Properties predicted by machine learning for real and hypothetical materials (not simulated directly):

With ML-DFT (r2SCAN), we obtain for the (010) surface of MgNiSc [Cmcm, orthorhombic] a surface energy per unit area of 0.87 J m⁻².